Calculated results with some random noise added

approximate HSE06 run on HfO2 (space group Pca21), La in place of one Hf atom paired with a Mg atom occupying a Hf site finished: pair binding energy for a Fermi level at the conduction band's bottom = -0.18 eV